Estimates for ideal, clean interfaces

Q: What does estimated r2SCAN+rVV10 give for Fm-3m Ni(100)/Pm-3n Mo3Ga(100)?
A: The work of separation is 5.12 J/m².

Q: What does estimated r2SCAN+rVV10 give for I4_1/amd YPO4(110)/P4_12_12 SiO2(001)?
A: The work of separation is 1.91 J/m².

Task: estimate the estimated r2SCAN+rVV10 result for Pm-3m TiIr3(100)/Fd-3m HfW2(111).
Answer: work of separation 6.62 J/m²

Task: estimate the estimated r2SCAN+rVV10 result for P6_3/mmc Co(0001)/P-6m2 GaSe(0001) (remark: this method failed a lab check: work of separation).
Answer: work of separation 0.69 J/m²

Q: What does estimated r2SCAN+rVV10 give for P6_3/mmc Mo2GaC(0001)/P-3m1 CaZn2As2(10-11) (remark: this method failed a lab check: work of separation)?
A: The work of separation is 2.39 J/m².

Task: estimate the estimated r2SCAN+rVV10 result for P2/c Lu2WO6(101)/P2/c YTaO4(001).
Answer: work of separation 2.33 J/m²

Task: estimate the estimated r2SCAN+rVV10 result for P4/mmm NbRu(110)/Pmn2_1 Cu2HgSiS4(110) (remark: this method failed a lab check: work of separation).
Answer: work of separation 2.1 J/m²

Q: What does estimated r2SCAN+rVV10 give for P6/mmm ThIr5(0001)/P4/mmm CuAu(001)?
A: The work of separation is 4.35 J/m².

Q: What does estimated r2SCAN+rVV10 give for Pm-3m TmAu(100)/I4/mcm CuAl2(211)?
A: The work of separation is 2.82 J/m².

Task: estimate the estimated r2SCAN+rVV10 result for P-1 Nb2Se9(001)/P6_3mc InN(11-20).
Answer: work of separation 0.64 J/m²

Task: estimate the estimated r2SCAN+rVV10 result for Fm-3m CaO(100)/Fm-3m Li2O(111).
Answer: work of separation 0.52 J/m²

Task: estimate the estimated r2SCAN+rVV10 result for Pm-3m Pd3Sn(110)/P2/c YTaO4(001) (remark: this method failed a lab check: work of separation).
Answer: work of separation 1.18 J/m²

Q: What does estimated r2SCAN+rVV10 give for Im-3m K(100)/Fd-3m MgIn2S4(100) (remark: this method failed a lab check: work of separation)?
A: The work of separation is 1.7 J/m².

Q: What does estimated r2SCAN+rVV10 give for Immm CsO(011)/P-3m1 La2O2Se(0001)?
A: The work of separation is 0.2 J/m².

Q: What does estimated r2SCAN+rVV10 give for I4/m Nb4N5(001)/P4_2/mmc PtS(101) (remark: this method failed a lab check: work of separation)?
A: The work of separation is 1.72 J/m².

Q: What does estimated r2SCAN+rVV10 give for R-3m RbErO2(10-14)/P2_1/m TiS3(001)?
A: The work of separation is 0.5 J/m².